Neural-network predictions (not first-principles results):

Sr2SiS3O (C222_1) / ML-r²SCAN+rVV10 / estimated derivative of the smallest direct gap with respect to ln V -0.02 eV
Mg4B6O13 (I-43m) / ML-r²SCAN / estimated derivative of the smallest direct gap with respect to ln V -5.53 eV